- KxNa1−xTaO3 (x = 0.5)/SrTiO3 interface, pseudomorphic on KTa0.75Sb0.25O3(001): an ML model of a dielectric-dependent hybrid with spin–orbit coupling (remark: this method failed a lab check) CBO (SrTiO3 relative to K0.5Na0.5TaO3) -0.08 eV
- tetragonal Ba2YRh4Sb3 (P-4m2): ML-r²SCAN ħω_p 2.55 eV
- NaBaLa5S9 (C2/m): ML-r²SCAN effective mass (holes) 2.17 m_0
- amorphous As20Ga11Ge5Te64: ML-r²SCAN+rVV10 (remark: a learned potential made the glass) mass density ρm 5.38 g/cm3
- orthorhombic scandium(III) sulfide (Sc2S3) (Fddd), point defect Zr_Sc, optimal growth conditions for forming the defect: ML-r²SCAN with HSE06 band edges (remark: further charges may be stable) ΔHf (EF = E_VBM + Eg/2) -0.71 eV
- Zr0.8Ho0.2O1.9/GaN: ML-r²SCAN with hybrid band edges (remark: a learned potential made the glass; this method failed a lab check; 4f levels left out) conduction band offset (Zr0.8Ho0.2O1.9 minus GaN) 1.37 eV
- SrCuSF (P4/nmm), dysprosium-on-copper substitution, growth conditions most conducive to defect formation: ML-r²SCAN with HSE06 band edges (remark: further charges may be stable) ΔHf (EF = E_VBM + Eg/2) 4.92 eV
- tetragonal CdSbO2I (I4mm): ML-HSE06+D3 predicted band-gap energy 2.15 eV
- P-3m1 CaMg2Bi2(0001) on R-3m Sb2Te3(0001): ML-r²SCAN+rVV10 with HSE06 band edges VBO (CaMg2Bi2 relative to Sb2Te3) 1.06 eV
- orthorhombic DyPo8O12 (Imm2): ML-r²SCAN+U bulk modulus 55 GPa
- In0.25Al0.125Ga0.625As/Al0.8125Ga0.1875As0.375Sb0.625 interface, pseudomorphic on InP(001): ML-HSE06 with spin–orbit coupling (remark: this method failed a lab check) VBO (In0.25Al0.125Ga0.625As relative to Al0.8125Ga0.1875As0.375Sb0.625) -0.17 eV
- orthorhombic CsDySiS4 (P212121), point defect Ni_Si, optimal growth conditions for forming the defect: ML-r²SCAN+rVV10 with HSE06 band edges (remark: further charges may be stable) ΔHf (EF = E_VBM + Eg/2) 1.14 eV